Rough figures, taken from calculations and perturbed at random

[approximate HSE06] monoclinic HfO2, Ca_Hf substitutional defect immediately neighbouring substitutional S on the O site: binding energy of the pair in charge state +2 = 2.39 eV
[approximate HSE06] monoclinic Ga2O3, Zn on Ga's site next to a vacancy of O: binding energy (positive if they attract) (Zn_Ga(-1) + v_O(0) → Zn_Ga–v_O(-1)) = 0.17 eV
[approximate HSE06] 4H-SiC, Mg_Si-Ti_Si complex: binding energy with the Fermi level at the valence band's top = 0.34 eV
[approximate HSE06] α-quartz SiO2, Ge on Si's site next to interstitial H: binding energy in the neutral charge state = 0.67 eV
[approximate HSE06] monoclinic ZrO2, Ti_Zr-Y_Zr complex: binding energy (positive if they attract) (between neutral defects) = 0.68 eV
[approximate HSE06] α-Al2O3, nearest-neighbour pair of Cl on the O sublattice and a vacancy left by a missing O atom: neutral-state association energy = 2.11 eV